The reference value for the ML-estimated modulus of rigidity of Ca3.09Tm1.91Ge4 is 40.9 gigapascals.